A fitted model's guesses for known or invented materials.

According to ML-r2SCAN and r2SCAN+rVV10, Al2TeS4 [I4/m, #87] has a static dielectric constant ε_0 of 14.6.